Compound & Method & Remark & Work of separation with slabs frozen at the interface geometry [J/m2] \\
\hline
Al2O3 with an Y3Co overlayer & ML-r2SCAN & a learned potential made the glass & 3.55 \\
crystalline AuPtC2 on amorphous HfO2 with 4.5 O/nm² between them & ML-r2SCAN & a learned potential made the glass & 2.83 \\
Al2O3 with a crystalline Ir3Pt overlayer & ML-r2SCAN & a learned potential made the glass & 1.22 \\
Ba3Ru on amorphous HfO2 & ML-r2SCAN & a learned potential made the glass & 2.33 \\